Estimated by a model fitted to DFT

We ran ML-r²SCAN+rVV10 on the antiperovskite Ti$_{3}$InN(111)/bcc V(110) interface and found that its W$_{sep}$ is 4.69 J m⁻². We ran ML-r²SCAN+rVV10 on Fd-3m YRh2(100) on P2/c GdTaO4(001) (remark: this method failed a lab check: work of separation) and found that its W$_{sep}$ is 2.01 J m⁻².